ML estimates (not calculations)

When Hg₂Ag₂CuAl₅MgS₁₂ (R3̄m) is calculated with ML-r2SCAN and HSE06, the static dielectric constant ε_0 is 11.5.